Neural-network predictions for real and hypothetical materials (not calculations)

ML-HSE06 run on HfBeCu2Te4 (P-42m) finished: predicted band gap = 1.81 eV
ML-HSE06 run on VMgHTeO6 (P21/c) finished: predicted band gap = 4.60 eV
ML-HSE06 run on Zn17AlMg7As17 (P-3m1) finished: predicted band gap = 0.68 eV
ML-HSE06 run on SnNp2Cs2Se6 (C2/m) finished: predicted band gap = 1.49 eV
ML-HSE06 run on MnFeSbO6 (C2/c) finished: predicted band gap = 2.66 eV
ML-DD-RSH-CAM with spin-orbit coupling run on InScO3 (P63/mmc) finished: predicted band gap = 5.21 eV
ML-HSE06 run on Ga3Ru4Li2 (I4/mmm) finished: predicted band gap = 0.00 eV
ML-HSE06 run on AgSi2Te2 (Pmm2) finished: predicted band gap = 0.00 eV
ML-HSE06 run on SnAg2Pd5 (I4/mmm) finished: predicted band gap = 0.00 eV
ML-HSE06 run on BaZrS3 (Cc) finished: predicted band gap = 1.52 eV
ML-HSE06 run on GeBeCl4 (Cmcm) finished: predicted band gap = 4.63 eV
ML-HSE06 run on TlGdSbI9 (Cccm) finished: predicted band gap = 1.95 eV
ML-HSE06 run on Y2Cs3I9 (R-3c) finished: predicted band gap = 3.85 eV
ML-HSE06 run on HgBa2F6 (Immm) finished: predicted band gap = 5.00 eV
ML-HSE06 run on C25H32N2O7 (P1) finished: predicted band gap = 4.09 eV
ML-HSE06 run on MgInF3 (C2/m) finished: predicted band gap = 2.69 eV